Properties predicted by machine learning.

* Y2O3-doped SiO2 glass (7.5 mol% Y2O3): ML-r²SCAN (remark: a learned potential made the glass) formation energy -3.0 eV/atom
* amorphous Si68Ti32 oxide: ML-r²SCAN (remark: a learned potential made the glass) formation energy -2.9 eV/atom
* Si0.64Al0.28Ti0.08O0.99N0.58 glass: ML-r²SCAN (remark: a learned potential made the glass) formation energy -2.2 eV/atom
* Al0.45Si0.43Y0.12O1.25N0.31 glass: ML-r²SCAN (remark: a learned potential made the glass) formation energy -2.7 eV/atom
* As44Te24Sb17Se15 glass: ML-r2SCAN+D3 (remark: a learned potential made the glass) formation energy 0.1 eV/atom
* amorphous As44Sb17Se39: ML-r2SCAN+D3 (remark: a learned potential made the glass) formation energy 0.0 eV/atom
* S34As28Ga20Sb10Si8 glass: ML-r2SCAN+D3 (remark: a learned potential made the glass) formation energy -0.3 eV/atom
* GaO1.04N0.31 glass: ML-r²SCAN (remark: a learned potential made the glass) formation energy -1.9 eV/atom